Surrogate-model predictions

* 4H-SiC, Ge on Si's site next to La on C's site: ML-HSE06 binding energy (positive if they attract) (Fermi level at the valence band's top) 0.31 eV
* w-AlN, nearest-neighbour configuration of substitutional Fe on the Al site and Si occupying one Al site: ML-predicted HSE06 binding energy for all-neutral constituents 2.9 eV
* wurtzite GaN, single Ga interstitial immediately neighbouring Hf at a site normally held by Ga: ML-estimated HSE06 (remark: shallow levels aren't counted) energy of the +2/0 transition above the valence band top 2.83 eV
* monoclinic HfO2 (space group P21/c), one Sr atom in place of a host Hf atom immediately neighbouring Mn on the Hf sublattice: estimated HSE06 complex binding energy, Mn_Hf(0) + Sr_Hf(-1) → Mn_Hf–Sr_Hf(-1) 1.1 eV
* silicon, Au_Si substitution paired with substitutional niobium on the silicon sublattice: estimated HSE06 (remark: shallow levels aren't counted) +1/0 thermodynamic level (from VBM) 0.23 eV
* theta-Al2O3 (space group C2/m), Na occupying one Al site and a single Se atom replacing O on neighbouring sites: ML-predicted HSE06 pair binding energy for a Fermi level at the conduction band's bottom 0.37 eV
* monoclinic ZrO2, complex of N substituting for O and an O interstitial: ML-estimated HSE06 pair binding energy at total charge +1 2.19 eV
* beta-Ga2O3, Si in place of one Ga atom next to a Si_Ga substitution: ML-estimated HSE06 pair binding energy for a Fermi level at the conduction band's bottom -0.3 eV
* beta-Si3N4, iron atom occupying a silicon site next to a Zr_Si substitution: estimated HSE06 (remark: shallow levels aren't counted) ε(-1/-2) referenced to the valence band edge 3.73 eV